Values estimated by a neural network for known or invented materials.

C12H30N2O7 [R3], (4-3-11) surface | ML-r2SCAN | ionization energy: 5.50 eV
Cs2AuIn3Te6 [C2/c] | ML-r2SCAN+rVV10 | mean electron mass: 0.38 m_e
AlSb/GaAs1−xSbx (x = 0.9375) heterojunction on a (001) Al0.625Ga0.375Sb substrate | ML-HSE06+SOC (remark: this method failed a lab check) | electron barrier from the first layer into the second: -0.62 eV
single-layer MoSSe (S side down) on an Y(0001) electrode | ML-r2SCAN+rVV10 | unrelaxed work of separation: 2.52 J/m²
a-Ti0.9Hf0.1O2 deposited on single-layer WS2 | ML-r2SCAN with hybrid band edges (remark: a learned potential made the glass; this method failed a lab check) | electron barrier: 0.08 eV
Bi10Ge8O3 [P6/mmm], O migration by the vacancy mechanism, path: the easiest | ML-r2SCAN on a learned potential's paths | migration barrier: 1.36 eV
La(111) deposited on NiGe(011) | ML-r2SCAN+rVV10 (remark: this method failed a lab check) | work of separation: 2.94 J/m²
BaZnO2(01-12)/SrTiO3(110), lattice match 4 | ML-r2SCAN+rVV10 with HSE06 band edges | valence offset (film less substrate): 0.23 eV
amorphous Hf27.9Y7.4O60.1N4.5 | ML-r2SCAN+rVV10 (remark: a learned potential made the glass) | Young's modulus: 144 GPa
Na4Zn3Si2S9 [I-42m], F on S's site | ML-DD-RSH-CAM (remark: further charges may be stable) | transition level above valence band (+1/0): 3.46 eV
Na(110) deposited on Sn-terminated CaSnO3(010) | ML-r2SCAN+rVV10 with HSE06 band edges | electron barrier: 0.34 eV
Rh7Te4Al5 [P4mm, #99] | ML-r2SCAN, quasi-harmonic to first order | mean linear thermal expansion at 300 K by r2SCAN: 10.6 10⁻⁶/K
FeMoO4 [P2/c], (010) surface | ML-r2SCAN | ionization energy: 4.72 eV
Li8EuCdH18Ru3 [F-43m, #216] | ML-r2SCAN | mean electron mass: 0.90 m_e
SrLa4CuH8 [P63/mmc], (10-13) surface | ML-r2SCAN | surface energy: 0.78 J/m2
amorphous B-Si-Ba-O (cation ratio B:Si:Ba = 42:30:28) | ML-r2SCAN+rVV10 (remark: a learned potential made the glass) | density: 3.45 g/cm³